ML-r2SCAN meta-GGA gives Ca5ZrSc4O13 (#148) an optical permittivity ε_opt of 3.83.